MgFrSb(210) surface (Pnma); ML-DFT-r2SCAN; ionization potential: 3.55 eV
SnO monolayer on a Ta2Se electrode; ML-r2SCAN+rVV10 with HSE06 band edges (remark: this method failed a lab check); electron barrier: 1.64 eV
cubic KMgF3(100) on monoclinic ZnV2O6(001); ML-r2SCAN+rVV10 with HSE06 band edges; valence offset (film less substrate): -2.19 eV
Ga(010) deposited on Bi2O3(010); ML-r2SCAN+rVV10 (remark: this method failed a lab check); work of separation: 0.72 J/m²
amorphous Si-Mg-O-N (cation ratio Si:Mg = 59:41, N/(N+O) = 0.08); an ML model of a learned potential; density: 2.60 g/cm³
USr2LiS5 (Cmc21); ML-r2SCAN+rVV10; hole mass: 5.2 m_e
HoPdGa (P-62m); ML-DFT-r2SCAN; energy of formation: -0.96 eV per atom
K3Sb2Br6At3(10-14) surface (P-3m1); ML-r2SCAN+rVV10; surface energy: 0.18 J/m²